Surrogate-model predictions for possibly hypothetical materials (not first-principles results).

formula & method & remark & conduction band offset of LaYO$_3$ with respect to LaAl$_{0.75}$Sc$_{0.25}$O$_3$ [eV] \\
\hline
LaSc$_{0.25}$Al$_{0.75}$O$_3$/LaYO$_3$ interface grown on Ba$_{0.5}$Pb$_{0.5}$SnO$_3$(001) & an ML model of a dielectric-dependent hybrid with spin–orbit coupling & this method failed a lab check & 0.95 \\